Estimates, from a fitted model

For each compound: ML-estimated dielectric constant; ML-estimated high-frequency dielectric constant
Zn3O4 | 9.2 3.94
Ho0.6Ca0.4MnO3 (Pnma) | 20.8 5.7
CoO4Ta | 15.7 5.5
Mg<sub>0.53</sub>Zn<sub>0.47</sub>O | 8.8 3.22
Bi<sub>0.69</sub>Y<sub>0.31</sub>VO<sub>4</sub> | 31.0 5.2
RbBr0.04I0.96 | 4.80 2.60
Na<sub>0.56</sub>Ag<sub>1.44</sub>MoO<sub>4</sub> | 8.9 4.13
Ba<sub>0.91</sub>Ca<sub>0.09</sub>ZrO<sub>3</sub> (I4/mcm, tetragonal) | 53 4.38
RbNb<sub>2</sub>PO<sub>8</sub> | 29.1 3.66
Ba<sub>3</sub>TmNb<sub>3</sub>O<sub>12</sub> | 39.9 4.41
Fe<sub>3</sub>CaP<sub>3</sub>Se<sub>13</sub> (P2<sub>1</sub>/m, monoclinic) | 11.5 7.8
MgAs2 (P21/c) | 13.3 8.9
Fe<sub>2</sub>Si<sub>0.4</sub>Sn<sub>0.6</sub>O<sub>4</sub> | 11.2 3.86
CeTaSnO<sub>6</sub> (Pnma, orthorhombic) | 26.4 4.14
AgScP2H2O8 | 8.5 2.86
Cr(ClO<sub>3</sub>)<sub>2</sub> | 5.6 3.41